Compound; Space group; Case; Functional; Remark; Result
BiVO4; I41/amd; (100) surface, from the bulk band edges; ML-r²SCAN; -; ionization energy 7.7 eV
MgCu2 (100)/PbSe (100) contact; -; -; ML-r²SCAN+rVV10 with HSE06 band edges; this method failed a lab check; electron barrier -0.2 eV
Ni3AlCr4; P63/mmc; -; ML-r²SCAN; -; plasma frequency 2.0 eV
ZrNiMgO4; Imma; -; ML-r²SCAN; -; bulk modulus 156 GPa
UPdKSe3; Cmcm; -; ML-r²SCAN; -; mean lattice thermal conductivity with one isotope of each element at 300 K by the Boltzmann equation in r2SCAN 1.1 W/(m K)
C8H10ClBrO3; P-1; -; ML-r²SCAN+rVV10; -; mean electron effective mass 6 m_e
Ga0.5Si0.5O1.27N0.32/ML MoSe2 gate stack; -; -; ML-r²SCAN with hybrid band edges; "a learned potential made the glass; this method failed a lab check"; electron barrier 0.8 eV
amorphous Se-Ge-S-Sb (28 at.% Ge, 17 at.% S and 8 at.% Sb, balance Se); -; -; ML-r²SCAN+rVV10; a learned potential made the glass; Young's modulus 18 GPa
WNbSrO6; P21/c; at 300 K; ML-r²SCAN; -; isotopically pure lattice thermal conductivity 2.6 W/(m K)
Ru7B3 (0001)/Cs2PbCl6 (111) contact; -; -; ML-r²SCAN+rVV10 with HSE06 band edges; this method failed a lab check; electron barrier -0.2 eV
amorphous Ti54B37Hf9 oxide; -; -; ML-r²SCAN+rVV10; a learned potential made the glass; Young's modulus 95 GPa
Ni3Co2; C2/m; (11-2) face; ML-r²SCAN; -; surface energy 2.2 J/m2
TiMg3O4; I4/mmm; -; ML-r²SCAN+U; -; predicted band gap 1.0 eV
RuAl3Ta3Zr4O22; P42nm; -; ML-HSE06; -; electronic permittivity 4.6
FeSr2SbN4; P63; (11-20) face, from the bulk band edges; ML-r²SCAN; -; ionization energy 3.0 eV
AlSb (aluminum antimonide); P63mc; substitutional Mg on the Al site; ML-HSE06; further charges may be stable; transition level above valence band (0/-1) 0.0 eV
CaHCl3; P21/c; -; ML-HSE06; -; predicted band gap 7.0 eV
Ti2GaN (0001)/Na2O (111) contact; -; -; ML-r²SCAN+rVV10 with HSE06 band edges; this method failed a lab check; electron barrier 2.5 eV
K8CaAl4V4O21; P-1; (01-1) surface; ML-r²SCAN; -; ionization energy 5.0 eV
La2WO7; P21; -; ML-r²SCAN, quasi-harmonic to first order; -; mean linear thermal expansion at 300 K by r2SCAN 8 10⁻⁶/K
PbCl2-type calcium fluoride; -; H interstitial, in the growth that favours it most; ML-r²SCAN with HSE06 band edges; further charges may be stable; formation energy with Fermi level in mid gap 2.1 eV
ML h-BN supported on Sc (0001); -; -; ML-r²SCAN+rVV10 with HSE06 band edges; this method failed a lab check; electron barrier 1.6 eV
Mo3Ba electrode on Al2O3; -; -; ML-r²SCAN; "a learned potential made the glass; this method failed a lab check"; effective work function 3.3 eV
Al0.3125Ga0.6875N/In0.125Al0.375Ga0.5N on GaN(0001); -; -; ML-HSE06+SOC; this method failed a lab check; electron barrier from the first layer into the second -0.3 eV
TeO2 (101)/Pd (111) junction; -; -; ML-r²SCAN+rVV10; this method failed a lab check; work of separation 1.3 J/m²
Cr3Si/3C-SiC (110) stack; -; -; ML-r²SCAN with HSE06 band edges; this method failed a lab check; electron barrier 0.5 eV
Ti5Si3 (10-10)/Cs2SnCl6 (110) contact; -; -; ML-r²SCAN+rVV10 with HSE06 band edges; this method failed a lab check; electron barrier 0.0 eV
IrInAg2S4; Pbam; (100) face; ML-r²SCAN; -; ionization energy 5.3 eV
ML BiOBr supported on Ta2Se; -; -; ML-r²SCAN+rVV10 with HSE06 band edges; this method failed a lab check; electron barrier -0.4 eV
β-Al0.25In0.25Ga1.5O3/β-In0.5Al0.5GaO3, coherently strained to (−201)-oriented β-Al0.5In0.25Ga1.25O3; -; -; an ML model of a dielectric-dependent hybrid+SOC; this method failed a lab check; electron barrier from the first layer into the second 0.0 eV
ML TiS3 supported on Fe (110); -; -; ML-r²SCAN+rVV10 with HSE06 band edges; this method failed a lab check; electron barrier 0.1 eV
AlCsTe3; P21/c; -; ML-r²SCAN and r²SCAN+rVV10; -; static dielectric constant 9